1. LaAl0.75Sc0.25O3/Ba0.5Pb0.5TiO3 (substrate: PbZr0.5Ti0.5O3(001)): an ML model of a dielectric-dependent hybrid with spin–orbit coupling (remark: this method failed a lab check) VBO (LaAl0.75Sc0.25O3 − Ba0.5Pb0.5TiO3) -0.74 eV
2. crystalline Al3Re on a-ZrO2: ML-r2SCAN meta-GGA (remark: a learned potential made the glass; this method failed a lab check) WF_eff 3.66 eV